Estimated by a model fitted to DFT

IrO2 (100) (rutile type)/Ga (010) interface by surrogate r2SCAN+rVV10 (remark: this method has passed no lab check, and failed one on pairs that react) -> work of separation 3.31 J/m²
Fm-3m Ag(111) on P-4m2 InGaP2(100) [zincblende (110)] by surrogate r2SCAN+rVV10 (remark: this method failed a lab check: work of separation) -> work of separation 1.22 J/m²
RuAl (100) grown on AlAs (110) by surrogate r2SCAN+rVV10 (remark: this method failed a lab check: work of separation) -> work of separation 3.99 J/m²
Tl (10-11) grown on BeS (110) by surrogate r2SCAN+rVV10 (remark: this method failed a lab check: work of separation) -> work of separation 0.38 J/m²
CoGa (111) grown on VRh3 (111) by surrogate r2SCAN+rVV10 -> work of separation 4.39 J/m²
Ti5Te4 (110) grown on PtS2 (0001) by surrogate r2SCAN+rVV10 (remark: this method failed a lab check: work of separation) -> work of separation 0.53 J/m²
Ta-terminated Ta2N (0001) (ε-Fe2N type)/AgMg (110) interface by surrogate r2SCAN+rVV10 (remark: this method has passed no lab check, and failed one on pairs that react) -> work of separation 3.06 J/m²
P4/mmm CuAu(101) on Pm-3m TmIn3(100) by surrogate r2SCAN+rVV10 -> work of separation 2.4 J/m²